Crystal  Space group  Functional  Remark  Estimated bandgap energy [eV]
Ti2Nb3Zn3  No. 47  ML-r2SCAN meta-GGA  -  0.0
V2MnRu5  No. 139  ML-r2SCAN meta-GGA  -  0.0
Ag2RuGa  P63/mmc  ML-r2SCAN meta-GGA  -  0.0
C11H9Cl2NO6  No. 2  ML-r2SCAN+rVV10  -  2.5
V6Ni16Ge7  No. 225  ML-r2SCAN meta-GGA  -  0.0
Sc11Pr9Cu4  I4/mmm  ML-r2SCAN meta-GGA  4f levels left out  0.0
TiHfO4  P21212  ML-r2SCANh  -  4.1
MgTl4Au4  No. 166  ML-r2SCAN meta-GGA  -  0.0
monoclinic strontium aluminosilicate  No. 15  ML-r2SCAN meta-GGA  -  5.5
InPd2O2  No. 99  ML-r2SCAN meta-GGA  -  0.0
CaPt2GaSi  No. 5  ML-r2SCAN meta-GGA  -  0.0
Hf8In2Ni5Ge5C4  No. 160  ML-r2SCAN meta-GGA  -  0.0
CaCoGe  No. 67  ML-r2SCAN+rVV10  -  0.0
Zr28H28Cl6Fe2N4O2S2  No. 2  ML-r2SCAN+rVV10  -  0.0
K7Ba8In7SbP14  No. 57  ML-r2SCAN+rVV10  -  0.1
C13H10NaF3N4O3S  No. 2  ML-r2SCAN+rVV10  -  3.4
potassium tetrafluoroargentate  No. 140  ML-r2SCAN meta-GGA  -  2.2
In2VCl2F2  C2/m  ML-r2SCAN+U  -  1.4
ScCu3In2  Cmmm  ML-r2SCAN meta-GGA  -  0.0
NiAsP  No. 14  ML-r2SCAN meta-GGA  -  0.0
Zr4AuC2Bi  No. 187  ML-r2SCAN meta-GGA  -  0.0
FeSeF7  C2  ML-r2SCAN+U  -  3.6
Ta3CrAl2C2  P3m1  ML-r2SCAN meta-GGA  -  0.0
CsK2DyCl6  No. 146  ML-r2SCAN+rVV10  4f levels left out  5.9